# Learned estimates of DFT results for real and hypothetical materials

Compound, Symmetry, Case, Functional, Remark, Result
monoclinic Pb4SeS3, "Pm, no. 6", -, ML-r²SCAN+rVV10, -, r2SCAN-BTE orientationally averaged lattice thermal conductivity at 300 K in the isotopically pure limit 1.16 W/(m K)
Al0.46La0.38Ba0.16Ox glass, -, -, ML-r²SCAN, a learned potential made the glass, total dielectric constant (electronic + ionic) 15.7
Ir2GaAl3, Pmc21, (100) surface, ML-r²SCAN, -, surface formation energy 1.59 J m⁻²
interface between CaSi2 and CdZnTe2(001), -, -, ML-r²SCAN, -, interface energy E_int -0.85 J m⁻²
amorphous Si64P20Ta8Zr8 oxide, -, -, ML-r²SCAN+rVV10, a learned potential made the glass, density 2.86 g cm⁻³
orthorhombic Na4Ta2S11 (sodium tantalum sulfide), "Pca21, no. 29", -, ML-r²SCAN+rVV10, -, effective mass of a hole (m*h) 5.8 mₑ
La0.5Bi0.5Al0.75Sc0.25O3/KNb0.5Ta0.5O3 heterojunction on NaTa0.75Nb0.25O3(001), -, -, an ML model of a dielectric-dependent hybrid + SOC, this method failed a lab check, electron barrier from La0.5Bi0.5Al0.75Sc0.25O3 into KTa0.5Nb0.5O3 -1.34 eV
hexagonal CsKNb6Ge5As5, "P6/mmm, no. 191", -, ML-r²SCAN+rVV10, -, heat of formation -0.55 eV atom⁻¹
Zr5Si3(0001)/CaSe(100) Schottky contact, -, -, ML-r²SCAN+rVV10 with HSE06 band edges, this method failed a lab check, n-type barrier height 0.35 eV
Ga0.0625Al0.9375Sb/InAs heterojunction on InP(001), -, -, ML-HSE06 + SOC, this method failed a lab check, electron barrier from Al0.9375Ga0.0625Sb into InAs -1.05 eV
"AlN(10-10) with a NiSi(001) overlayer, fit 2", -, -, ML-r²SCAN+rVV10, this method failed a lab check, work of separation per unit area 2.49 J m⁻²
orthorhombic Sc3Ru2C3 (scandium ruthenium carbide), "Cmcm, no. 63", "migration of the scandium interstitial, path: the easiest", ML-r²SCAN on a learned potential's paths, -, diffusion barrier 0.93 eV